# Estimates from a network trained on simulations

LaYAuGa (space group F-43m)
functional: ML-r2SCAN meta-GGA
plasma frequency: 3.38 eV

AlInY12Zn2 (space group Pm-3)
functional: ML-r2SCAN meta-GGA
plasma frequency: 1.90 eV

CuHfMgZn (space group F-43m)
functional: ML-r2SCAN meta-GGA
plasma frequency: 5.32 eV

Ag4Se4Y3 (space group Immm)
functional: ML-r2SCAN meta-GGA
plasma frequency: 3.05 eV

Nb2RhIr3 (space group Cmmm)
functional: ML-r2SCAN meta-GGA
plasma frequency: 5.03 eV

Cu3InPt8Sc2Y6 (space group P4_2/mnm)
functional: ML-r2SCAN meta-GGA
plasma frequency: 3.17 eV

Nb5SnCr4 (space group P4/mmm)
functional: ML-r2SCAN meta-GGA
plasma frequency: 3.78 eV

Ag3HfHgIn5La6 (space group P3m1)
functional: ML-r2SCAN meta-GGA
plasma frequency: 1.31 eV

GaYIn6 (space group Pmm2)
functional: ML-r2SCAN meta-GGA
plasma frequency: 5.82 eV

V2CoC2 (space group I4/mmm)
functional: ML-r2SCAN meta-GGA
plasma frequency: 3.72 eV

NbSnTiZr (space group P4mm)
functional: ML-r2SCAN meta-GGA
plasma frequency: 3.43 eV

AuBaCa4Cu3Ga4 (space group P2/m)
functional: ML-r2SCAN meta-GGA
plasma frequency: 3.58 eV

CaSc3Al4Fe3Co (space group Pca21)
functional: ML-r2SCAN meta-GGA
plasma frequency: 1.96 eV

Ge2InSc5 (space group I4/mcm)
functional: ML-r2SCAN meta-GGA
plasma frequency: 1.71 eV

Cu6Hf3Si5 (space group Immm)
functional: ML-r2SCAN meta-GGA
plasma frequency: 3.13 eV

OSb2Ti2 (space group P4/mmm)
functional: ML-r2SCAN meta-GGA
plasma frequency: 3.73 eV